{"compound": "Cs2Ca(N3)4", "space_group": "Imm2, orthorhombic", "method": "ML-r2SCAN", "hole mass [m_e]": 8.8}
{"compound": "AgCuF3", "space_group": "C2/m", "method": "ML-r2SCAN", "hole mass [m_e]": 5.7}
{"compound": "LiCa7SmCu7Bi7S23", "space_group": "P1, triclinic", "method": "ML-r2SCAN+rVV10", "hole mass [m_e]": 1.88}
{"compound": "C6H10Zn4I4N8S2", "space_group": "P-1, triclinic", "method": "ML-r2SCAN+rVV10", "hole mass [m_e]": 4.9}
{"compound": "HgCd2O2Cl2", "space_group": "C2/m, monoclinic", "method": "ML-r2SCAN", "hole mass [m_e]": 1.83}
{"compound": "K5LaNb5Ga2P3O27", "space_group": "Pc, monoclinic", "method": "ML-r2SCAN", "hole mass [m_e]": 11.7}
{"compound": "Cs2OsO2Cl4", "space_group": "I4/mmm, tetragonal", "method": "ML-r2SCAN+rVV10", "hole mass [m_e]": 3.7}
{"compound": "Ge4H5O2N3", "space_group": "P21, monoclinic", "method": "ML-r2SCAN+rVV10", "hole mass [m_e]": 2.70}
{"compound": "PrNdF6", "space_group": "Pmc21, orthorhombic", "method": "ML-r2SCAN", "hole mass [m_e]": 7.2}
{"compound": "SrSiF6", "space_group": "P-1, triclinic", "method": "ML-r2SCAN", "hole mass [m_e]": 7.1}
{"compound": "AcTl2Ge3BiO10", "space_group": "P-1, triclinic", "method": "ML-r2SCAN+rVV10", "hole mass [m_e]": 2.96}
{"compound": "Si15F13ClO3S", "space_group": "P21, monoclinic", "method": "ML-r2SCAN+rVV10", "hole mass [m_e]": 1.88}